Estimates, from a fitted model

Columns: ML-estimated band gap [electron volts]; ML-estimated highest optical phonon frequency [cm⁻¹]
AlI7Se, 1.66 354
BiHSO5, 3.92 2041
Zn3Fe2Si3N8, 2.50 933
K0.03Rb0.97Cl, 8.25 131
EuRbS4Si, 1.77 543
O6Pb2TaY, 3.19 810
AgI0.96Br0.04, 2.69 123
K2Y2SnS6, 2.49 374
Ag2BaSiTe4, 1.30 339
Cu0.5SiPb1.365Co0.385S4, 1.56 591
triclinic AgAs2SbSe6 [P-1, no. 2], 1.30 271
Ga2Fe0.22Ni0.78O4, 3.33 749
Cu1.7Ag0.3ZnSnSe4 [I-4], 0.98 238
EuCdSbSe4 [Ama2], 1.43 229
BiMgNaO3, 3.03 615
La2O2Se3Sn, 1.70 476
Ag2SiCl6, 4.31 514
Ca1.85Sr0.15Mn3O8, 1.69 681
Fe0.09Sn0.91O2, 3.62 796
CuSc0.15Al0.85O2, 3.53 794
IrSe3, 0.64 263
Al0.41Sb0.59Se, 1.27 348
MnS0.63Se0.37, 2.78 301
In4S3Se4Zn, 2.08 341
ordered I0.5Cl0.5O2, 3.39 949
Ag2Cl2HfO6Se2, 3.25 780
As4Dy2O16Sr3, 4.80 912
Ag3Cl6Dy, 3.54 266
orthorhombic Cu2GeSe2.8S0.2 [Imm2, no. 44], 0.95 329
Ge0.09Sn0.91S, 1.17 301
K0.4Cs0.6PbI3, 1.99 127
BaGeLi2O4, 5.62 776